A fitted model's guesses for possibly hypothetical materials (not first-principles results)

* rhombohedral ZrNF in R3̄m: ML-r²SCAN E_f -2.80 eV atom⁻¹
* Bi6P10O23 in P1: ML-r²SCAN E_f -1.73 eV atom⁻¹